Surrogate-model predictions

{"formula": "polar orthorhombic HfO2", "case": "interstitial C next to interstitial Co", "xc": "surrogate HSE06", "remark": "shallow levels aren't counted", "position of the -2/-3 level above the VBM [eV]": 5.23}